# Surrogate-model predictions for known or invented materials (not calculations)

| crystal | method | remark | interfacial work of separation [J m-2] |
|---|---|---|---|
| Ir(111) on V-ended SrVO3(001) (cubic perovskite structure) | ML-r²SCAN+rVV10 | this method failed a lab check | 1.74 |
| CuZn(110)–TiSi2(010) (C54 structure) interface | ML-r²SCAN+rVV10 | this method failed a lab check | 2.68 |
| Pt3Sn(111)–AlF3(10−10) (rhombohedral trifluoride type) interface | ML-r²SCAN+rVV10 | this method failed a lab check | 0.23 |
| Pd(001)–TaC(110) (rock salt type) interface | ML-r²SCAN+rVV10 | this method failed a lab check | 4.53 |
| CuZn(110)–VN(110) (rock salt type) interface | ML-r²SCAN+rVV10 | this method failed a lab check | 2.65 |
| Ni(111) on BiOCl(001) (matlockite structure) | ML-r²SCAN+rVV10 | this method failed a lab check | 0.52 |
| Cd(0001)–Al-terminated Ti3AlC2(0001) (312 MAX type) interface | ML-r²SCAN+rVV10 | this method failed a lab check | 1.42 |
| Sn(100)–ZrO2-terminated BaZrO3(001) (cubic perovskite type) interface | ML-r²SCAN+rVV10 | this method failed a lab check | 0.66 |
| Bi(0001) on Pd2Si(11−21) (Fe2P structure) | ML-r²SCAN+rVV10 | this method failed a lab check | 1.12 |
| CuZn(110) on MoO2(010) (tugarinovite structure) | ML-r²SCAN+rVV10 | this method failed a lab check | 0.94 |
| Ag(001)–IrO2(100) (rutile type) interface | ML-r²SCAN+rVV10 | this method failed a lab check | 1.78 |
| Ta(110) on RhSi(001) (FeSi structure) | ML-r²SCAN+rVV10 | this method failed a lab check | 4.32 |
| Pd(001)–BaO-terminated BaTiO3(001) (cubic perovskite type) interface | ML-r²SCAN+rVV10 | this method failed a lab check | 0.96 |
| In(101)–B-terminated TiB2(0001) (aluminium diboride type) interface | ML-r²SCAN+rVV10 | this method failed a lab check | 2.42 |
| TiN(001) on LaB6(111) (calcium hexaboride structure) | ML-r²SCAN+rVV10 | this method failed a lab check | 1.20 |
| Ta(110)–Nb2C(01−12) (anti-CdI2 type) interface | ML-r²SCAN+rVV10 | this method failed a lab check | 4.17 |
| Nb(110)–Ti-terminated Ti2AlN(0001) (211 MAX type) interface | ML-r²SCAN+rVV10 | this method failed a lab check | 4.80 |
| Al(001)–ZrN(110) (rock salt type) interface | ML-r²SCAN+rVV10 | this method failed a lab check | 2.73 |
| Mg(0001)–TaSi2(0001) (C40 type) interface | ML-r²SCAN+rVV10 | this method failed a lab check | 2.20 |
| TiN(001)–Li2O(110) (antifluorite type) interface | ML-r²SCAN+rVV10 | this method failed a lab check | 1.05 |
| Pb(111)–NaTaO3(120) (orthorhombic perovskite type) interface | ML-r²SCAN+rVV10 | this method failed a lab check | 0.28 |
| Cd(0001) on Ca-ended CaZrO3(010) (orthorhombic perovskite structure) | ML-r²SCAN+rVV10 | this method failed a lab check | 0.68 |
| Ru(0001)–KBr(110) (rock salt type) interface | ML-r²SCAN+rVV10 | this method failed a lab check | 0.58 |
| Pt(111) on S-ended Ti2SC(0001) (211 MAX structure) | ML-r²SCAN+rVV10 | this method failed a lab check | 1.95 |
| Rh(001)–WSi2(001) (molybdenum disilicide type) interface | ML-r²SCAN+rVV10 | this method failed a lab check | 5.45 |
| NiAl(110)–Ta3N5(011) (pseudobrookite type) interface | ML-r²SCAN+rVV10 | this method failed a lab check | 1.40 |
| Hf(0001)–TiN(110) (rock salt type) interface | ML-r²SCAN+rVV10 | this method failed a lab check | 4.15 |
| NiAl(110)–TiO2-terminated SrTiO3(001) (cubic perovskite type) interface | ML-r²SCAN+rVV10 | this method failed a lab check | 1.30 |
| Pt3Sn(111)–TiSi2(001) (C49 structure) interface | ML-r²SCAN+rVV10 | this method failed a lab check | 3.52 |
| Fe(110) on GaPO4(01−12) (berlinite structure) | ML-r²SCAN+rVV10 | this method failed a lab check | 1.66 |
| Ta(110) on B-ended TiB2(0001) (aluminium diboride structure) | ML-r²SCAN+rVV10 | this method failed a lab check | 6.57 |
| Pt(001)–Ta2C(01−12) (anti-CdI2 type) interface | ML-r²SCAN+rVV10 | this method failed a lab check | 5.14 |